Within ML-r2SCAN, orthorhombic F13Ga3SrTl [Iba2, #45] is found to have a hole mass of 11.6 m_e.
the HfO2 (001) (tetragonal zirconia type)–Co (0001) interface was studied in ML-r2SCAN+rVV10 with HSE06 band edges, where its electron barrier equals 1.94 eV.
Within ML-r2SCAN+rVV10, the (021) surface of orthorhombic Ba3LaPd3RhSb4 [Pmc21, #26] is found to have a surface energy of 0.87 J/m².
Within ML-r2SCAN, tetragonal AuCs [I41/acd, #142] (remark: without LO-TO splitting) is found to have a highest zone-center phonon frequency of 120 cm⁻¹.
The (001) surface of Lu2Zr2O5S2 [I4/mmm] was studied in ML-r2SCAN, where its ionization potential equals 6.88 eV.
an α-V2C (111)/monoclinic ZnWO4 (010) stack was studied in ML-r2SCAN+rVV10 (remark: this method failed a lab check), where its work of separation equals 2.39 J/m².
Within ML-r2SCAN+rVV10, OsGaSi [Fdd2] is found to have a formation energy of -0.26 eV per atom.
Within ML-r2SCAN, the (20-1) surface of monoclinic Mg3Mo2Na2O15Si3 [C2/c, #15] is found to have an ionization potential of 4.57 eV.